MnPdO3 [R3c] by ML-r2SCAN+U → spontaneous magnetization 0.367 T
ScHf7IrO16 [P1] by ML-r2SCAN0 → spontaneous magnetization 0.012 T
YNpTe4 [C2/m] by ML-r2SCAN+rVV10 → spontaneous magnetization 0.009 T
BaSr2LaFe [P4/mmm] by ML-DFT (r2SCAN) → spontaneous magnetization 0.008 T